Approximate values from a learned model for possibly hypothetical materials (not simulated directly)

ML-HSE06 + SOC run on In0.375Ga0.625As0.5Sb0.5/In0.0625Ga0.9375As0.3125Sb0.6875 on InAs(001) (remark: this method failed a lab check) finished: hole barrier from the first layer into the second = -0.14 eV
ML-r2SCAN+U+rVV10 run on NaCr2SnBr6F5 (P2/m), (100) surface finished: ionization potential = 7.07 eV
ML-DFT (r2SCAN) run on CrFe2 (Cm), (101) surface finished: surface energy = 2.47 J/m²
ML-DFT (r2SCAN) run on Ni4RhRu (Cmmm) finished: estimated band gap = 0.00 eV
ML-DFT (r2SCAN) run on Hf4ZnZr (P4/mmm), neutral hafnium monovacancy (V_Hf), Hf-rich conditions finished: defect formation energy = 2.37 eV
ML-r2SCAN+rVV10 run on Zr5Ga6Bi4TeSe (Amm2), (010) surface finished: surface energy = 0.61 J/m²
ML-r2SCAN+U and HSE06 run on BaMnTeO6 (P312) finished: static permittivity = 10.8
ML-DFT (r2SCAN) run on Co2GaV (P4/mmm) finished: plasma frequency = 3.47 eV
ML-DFT (r2SCAN) run on GaMg2Y (P-3m1) finished: plasma frequency = 3.80 eV
ML-hybrid DFT (HSE06) run on B12Si2Sm3 (Cmmm) (remark: 4f levels left out) finished: estimated band gap = 0.00 eV
ML-DFT (r2SCAN) run on TiNi/N-terminated diamond(001) stack finished: interface energy = 1.31 J/m²
ML-DFT (r2SCAN) run on bismuth in copper at 400 K finished: free energy of segregation to grain boundaries = -1.05 eV